Estimates from a network trained on simulations for known or invented materials

* CaGeB$_2$S$_6$ (#35): ML-r2SCAN largest longitudinal d 7.5 pC/N